Approximate values: calculated results with some random noise added.

As for Ti-vacancy-assisted migration of Ti-site La in rutile titania (q = -5) (remark: The guest and the vacancy have formal charges of one sign, so they may repel, and be kept together only by the definition), the migration barrier (in all three dimensions) with approximate r2SCAN comes out at 2.4 eV.
The short answer is that the approximate HSE06 migration barrier (along [0 0 1]) for Fe hopping between interstitial positions in rutile germanium oxide (q = +3, unpaired electrons: 1) (remark: By the program's test, r2SCAN's top is a crossing of two electronic states, and not a smooth saddle; If the spin changes on the way, to 3 unpaired electrons, the barrier in r2SCAN in the smaller cell could be as low as 1.03 eV; If the spin changes on the way, to 5 unpaired electrons, the barrier in r2SCAN could be as low as 0.42 eV; In HSE06 the form with 5 unpaired electrons is 0.19 eV lower, and its own barrier is 0.32 eV) is 1.89 eV.
With approximate r2SCAN, the migration barrier (along [0 0 1]) for Ta hopping between interstitial positions in polar orthorhombic hafnium dioxide (q = +5) is about 2.03 eV.
For a system consisting of H hopping between interstitial positions in orthorhombic yttrium trifluoride (q = -1), the approximate r2SCAN migration barrier (in all three dimensions) is about 1.01 eV.
For Al hopping between interstitial positions in hexagonal lanthanum(III) oxide (q = +1) (remark: The lowest form's or the saddle's largest moves, in the smaller cell and then in HSE06, add up to over 0.8 Å, so HSE06's value is less sure), we find the approximate r2SCAN migration barrier (within the (0 0 1) plane) to be about 0.9 eV.
